Surrogate-model predictions

monoclinic HfO2, F_O substitution paired with lanthanum substituting for hafnium; ML-predicted HSE06; binding energy at E_F = the conduction band's bottom 0.54 eV
wurtzite GaN [#186], complex of an arsenic-on-nitrogen substitution and vanadium in an interstitial position; ML-predicted HSE06; binding energy E_b for Fermi level at the conduction band minimum (energy released on pairing) 0.45 eV
4H-SiC, Pt on C's site next to Si on C's site; ML-predicted HSE06; binding energy (positive if they attract) (Pt_C(+2) + Si_C(0) → Pt_C–Si_C(+2)) 0.65 eV